Estimated by a model fitted to DFT

According to estimated HSE06, the Pt_Si-Cl_i complex in c-Si has a binding energy (positive if they attract) (Fermi level at mid-gap) of 0.96 eV. At the ML-HSE06 level, O substituting for N paired with an extra, interstitial Cr atom in w-AlN shows a binding energy (positive if they attract) (Fermi level at mid-gap) of -0.59 eV. According to ML-estimated HSE06, Mn on B's site next to a vacancy of B in c-BN has a binding energy (positive if they attract) (Mn_B(0) + v_B(-1) → Mn_B–v_B(-1)) of 2.55 eV. At the surrogate HSE06 level, the 1NN complex of a single Re atom replacing Zr with Mn substituting for Hf in Hf0.5Zr0.5O2 in hafnia's polar orthorhombic form, with Hf and Zr in alternate (001) planes shows a binding energy of the complex formed via Mn_Hf(+2) + Re_Zr(+3) → Mn_Hf–Re_Zr(+5) of -0.59 eV. According to estimated HSE06, the Mg_Al-Sn_Al complex in α-Al2O3 has a binding energy of the complex formed via Mg_Al(-1) + Sn_Al(+1) → Mg_Al–Sn_Al(0) of 0.57 eV. According to estimated HSE06, W occupying one Hf site as a nearest neighbour of Nb on the Hf sublattice in polar orthorhombic HfO2 has a binding energy (positive if they attract) (Nb_Hf(-1) + W_Hf(-3) → Nb_Hf–W_Hf(-4)) of 0.01 eV. According to estimated HSE06, a nearest-neighbor pair of a Na_i interstitial and interstitial F in SiGe, ordered as zinc blende (the real alloy is random) has a charge-neutral pair binding energy of 1.66 eV. At the surrogate HSE06 level, As on O's site next to In on Zr's site in monoclinic ZrO2 in P21/c shows a binding energy (positive if they attract) (Fermi level at mid-gap) of 0.37 eV.